Within ML-r²SCAN+rVV10 with HSE06 band edges, H in an interstitial position in rhombohedral ordered GeTe0.875Se0.125 (R3m, no. 160) (in the growth environment that most promotes this defect) (remark: further charges may be stable) is found to have a formation energy with Fermi level at valence band top (charge -1) of 1.91 eV.
A P-on-Si substitution in orthorhombic BaSi2O2N2 (Pbcn, no. 60) (in the growth environment that most promotes this defect) was studied in ML-r²SCAN with HSE06 band edges (remark: further charges may be stable), where its formation energy with Fermi level at valence band top (charge -1) equals 6.69 eV.
Within ML-r²SCAN with HSE06 band edges, an Ag-on-Hg substitution in monoclinic Cu2HgGeSeS3 (Cm, no. 8) (in the growth environment that most promotes this defect) (remark: further charges may be stable) is found to have a formation energy with Fermi level at valence band top (charge -1) of 0.78 eV.
O vacancy in Gd3O4Br (Cmcm) (in the growth that favours it most) was studied in ML-r²SCAN with HSE06 band edges (remark: further charges may be stable), where its formation energy with Fermi level at valence band top (charge -1) equals 6.30 eV.
A Cl-on-O substitution in monoclinic tritin tetroxide (P21/c, no. 14) (in the growth environment that most promotes this defect) was studied in ML-r²SCAN+rVV10 with HSE06 band edges (remark: further charges may be stable), where its formation energy with Fermi level at valence band top (charge -1) equals 4.39 eV.
An O-on-Se substitution in tetragonal ordered Cd0.5Zn0.5Se (I-42d, no. 122) (in the growth environment that most promotes this defect) was studied in ML-r²SCAN+rVV10 with HSE06 band edges (remark: further charges may be stable), where its formation energy with Fermi level at valence band top (charge -1) equals 3.33 eV.
An Al-site vacancy in orthorhombic AlIn6Ga2N9 (Imm2, no. 44) (in the growth environment that most promotes this defect) was studied in ML-r²SCAN with HSE06 band edges (remark: further charges may be stable), where its formation energy with Fermi level at valence band top (charge -1) equals 7.68 eV.
Sb on Sn's site in SnSe2 (R-3m) (in the growth that favours it most) was studied in ML-r²SCAN+rVV10 with HSE06 band edges (remark: further charges may be stable), where its formation energy with Fermi level at valence band top (charge -1) equals 1.37 eV.